Surrogate-model predictions

We ran estimated r2SCAN+rVV10 on K2Te(111) grown on PbS(100) and found that its work per unit area to separate the interface into two free surfaces is 0.3 J/m^2. When Fm-3m ThN(100) on Fd-3m Fe3O4(100) is calculated with estimated r2SCAN+rVV10, the work per unit area to separate the interface into two free surfaces is 2.9 J/m^2. When Pnma Ca2Si(100) on P41212 TeO2(101) is calculated with estimated r2SCAN+rVV10, the work per unit area to separate the interface into two free surfaces is 2.7 J/m^2. When Fm-3m Au(100) on I-4 BAsO4(100) is calculated with estimated r2SCAN+rVV10 (remark: this method failed a lab check: work of separation), the work per unit area to separate the interface into two free surfaces is 0.4 J/m^2. When MnPt(101) grown on In6S7(001) is calculated with estimated r2SCAN+rVV10 (remark: this method failed a lab check: work of separation), the work per unit area to separate the interface into two free surfaces is 1.5 J/m^2. We ran estimated r2SCAN+rVV10 on Mo(100) grown on KCuO2(010) (remark: this method failed a lab check: work of separation) and found that its work per unit area to separate the interface into two free surfaces is 0.3 J/m^2. We ran estimated r2SCAN+rVV10 on Ni2Ge(100) grown on Bi4Ge3O12(100) (remark: this method failed a lab check: work of separation) and found that its work per unit area to separate the interface into two free surfaces is 1.1 J/m^2. We ran estimated r2SCAN+rVV10 on the CuAu(101)–Si-terminated Ti3SiC2(0001) interface (remark: this method has passed no lab check, and failed one on pairs that react) and found that its reversible work per unit area to separate the interface into two free surfaces is 2.5 J/m^2. When P63/mmc Ti2GaC(0001) on R3m NiS(02-21) is calculated with estimated r2SCAN+rVV10, the work per unit area to separate the interface into two free surfaces is 4.5 J/m^2. We ran estimated r2SCAN+rVV10 on NiSb(10-11) grown on NiSi(111) and found that its work per unit area to separate the interface into two free surfaces is 3 J/m^2. When Ama2 Sr2SnS4(100) on R-3c NdAlO3(10-14) is calculated with estimated r2SCAN+rVV10, the work per unit area to separate the interface into two free surfaces is 0.7 J/m^2. We ran estimated r2SCAN+rVV10 on Cu6Sn5(001) grown on NiAl(111) and found that its work per unit area to separate the interface into two free surfaces is 3 J/m^2. We ran estimated r2SCAN+rVV10 on ilmenite-type CaSnO3(01-12) grown on GaAs(110) and found that its work per unit area to separate the interface into two free surfaces is 1 J/m^2. When YGe(010) grown on Tc(0001) is calculated with estimated r2SCAN+rVV10, the work per unit area to separate the interface into two free surfaces is 3.5 J/m^2. When Pt(100) grown on Nb2AlC(0001) is calculated with estimated r2SCAN+rVV10, the work per unit area to separate the interface into two free surfaces is 6.8 J/m^2. When SrAg5(0001) grown on AgBr(110) is calculated with estimated r2SCAN+rVV10 (remark: this method failed a lab check: work of separation), the work per unit area to separate the interface into two free surfaces is 1.4 J/m^2. When Bi2Te3(0001) grown on Mg4Nb2O9(0001) is calculated with estimated r2SCAN+rVV10, the work per unit area to separate the interface into two free surfaces is 0.4 J/m^2. We ran estimated r2SCAN+rVV10 on NbB2(0001) grown on Fe3C(010) and found that its work per unit area to separate the interface into two free surfaces is 5.3 J/m^2. We ran estimated r2SCAN+rVV10 on Pnma SrNbO3(010) on I4/mmm Sr2TiO4(001) (remark: this method failed a lab check: work of separation) and found that its work per unit area to separate the interface into two free surfaces is 3 J/m^2. When Sr3V2O8(01-12) grown on Cu3NbS4(110) is calculated with estimated r2SCAN+rVV10, the work per unit area to separate the interface into two free surfaces is 1 J/m^2. When Ce(111) on YB-ended YB2(11−21) (aluminium diboride structure) is calculated with estimated r2SCAN+rVV10 (remark: this method has passed no lab check, and failed one on pairs that react), the reversible work per unit area to separate the interface into two free surfaces is 2.7 J/m^2. We ran estimated r2SCAN+rVV10 on Fd-3m LuIr2(100) on P4/mmm FePt(001) and found that its work per unit area to separate the interface into two free surfaces is 4.8 J/m^2. When Nb(110) grown on TiB2(10-12) is calculated with estimated r2SCAN+rVV10, the work per unit area to separate the interface into two free surfaces is 5.1 J/m^2. When hexagonal BN(0001) grown on PbBrF(001) is calculated with estimated r2SCAN+rVV10, the work per unit area to separate the interface into two free surfaces is 0.3 J/m^2.